hexagonal Li2Sr2AsP(11-20) (P-6m2, #187) was studied in an ML model of the study of adsorption in HSE06 (starting from r²SCAN's structures), where its ΔE_ads(CO) at the HSE06 level equals -0.61 eV.

hexagonal SmAl3Sn4Pd3(0001) (P-6m2, #187) was studied in ML-RPBE, where its adsorption energy of atomic nitrogen at the GGA-RPBE level equals 0.14 eV.

Within ML-r²SCAN, the (111) surface of LiFe7 (Fm-3m) is found to have a ΔE_ads(HCOO) at the r²SCAN level of -2.81 eV.

Within an ML model of the study of adsorption in HSE06+D4 (starting from r²SCAN's structures), hexagonal Hf3Zn(0001) (P63/mmc, #194) is found to have a ΔE_ads(CO) at the HSE06-D4 level of -3.45 eV.

orthorhombic V2W3Cr(0 1 0) (Cmmm, #65) was studied in ML-r²SCAN, where its r2SCAN-calculated nitrogen adsorption energy ΔE_N equals -2.56 eV.

Within ML-RPBE, hexagonal ErAlPb(10-10) (P-62m, #189) is found to have a ΔE_CO* (RPBE) of -1.09 eV.

hexagonal TiPdB4(10-12) (P6/mmm, #191) was studied in ML-RPBE, where its ΔE_CO* (RPBE) equals -1.17 eV.

The (-1 1 1) face of triclinic NaSbS2 (sodium antimony disulfide) (P1, #1) was studied in ML-r²SCAN, where its ΔE_ads(OH) at the r²SCAN level equals 0.64 eV.

orthorhombic RhIrP(2 1 0) (Pnma, #62) was studied in ML-RPBE, where its adsorption energy of atomic nitrogen at the GGA-RPBE level equals 0.33 eV.

Within ML-r²SCAN, orthorhombic Si14Pt7Au(1 2 3) (Immm, #71) is found to have a r2SCAN-calculated oxygen adsorption energy ΔE_O of -1.32 eV.

Within an ML model of the study of adsorption in HSE06+D4 (starting from r²SCAN's structures), rhombohedral TlCrGeSeS3(10-11) (R-3, #148) is found to have an energy change on hydrogen adsorption using the HSE06 hybrid functional with Grimme's D4 dispersion of 0.29 eV.

tetragonal Ru7Pd9(1 1 1) (I4/mmm, #139) was studied in an ML model of the study of adsorption in HSE06+D4 (starting from r²SCAN's structures), where its ΔE_ads(OH) at the HSE06-D4 level equals -0.32 eV.

Within ML-RPBE, the (100) surface of V6RhGa (Pm-3) is found to have an adsorption energy of atomic hydrogen at the GGA-RPBE level of -0.81 eV.

tetragonal Y2ZnSi2(1 0 1) (P4/mbm, #127) was studied in ML-r²SCAN, where its ΔE_ads(CH3) at the r²SCAN level equals -0.04 eV.

tetragonal LaMg6In2(0 0 1) (P4/mmm, #123) was studied in ML-BEEF-vdW, on RPBE's structures, where its adsorption energy ΔE_ads of CO calculated with the BEEF-vdW functional equals -0.85 eV.

orthorhombic Pt3SnPd2(0 1 1) (Cmcm, #63) was studied in ML-r²SCAN, where its r2SCAN-calculated hydrogen adsorption energy ΔE_H equals -0.64 eV.